ML estimates for real and hypothetical materials (not calculations):

When MnTi(AsO4)2 (I4/mmm) is calculated with ML-r²SCAN+U, the ∂Eg/∂p is -35 meV/GPa.
We ran ML-r2SCAN on NaS2Tb (#166) and found that its n-type DOS effective mass is 1.3 m0.